ML-r2SCAN gives Ru2TaAg in No. 123 an estimated band gap of 0.00 eV.
ML-r2SCAN gives La2IrPt3Sb4 in No. 115 an estimated band gap of 0.00 eV.
ML-TASK gives Na3BO3 in No. 176 an estimated band gap of 5.24 eV.
ML-r2SCAN+rVV10 predicts that La8As5S3 in R-3m has an estimated band gap of 0.00 eV.
ML-r2SCAN predicts that Hf2SiN4 in P-3m1 has an estimated band gap of 1.67 eV.
ML-r2SCAN gives Si9Cu3Ga4 in No. 123 an estimated band gap of 0.00 eV.
ML-r2SCAN gives Cd24Zn7TiO32 in No. 8 an estimated band gap of 0.00 eV.
ML-r2SCAN gives NiCu3Ag4 in No. 8 an estimated band gap of 0.00 eV.
ML-r2SCAN gives Cd2InGa2AlS8 in No. 5 an estimated band gap of 2.41 eV.
ML-r2SCAN gives K3HfF7 in No. 2 an estimated band gap of 7.24 eV.
ML-r2SCAN predicts that Au2Zn in Pnma has an estimated band gap of 0.00 eV.
ML-r2SCAN predicts that Al6CoRu2Au3 in No. 225 has an estimated band gap of 0.00 eV.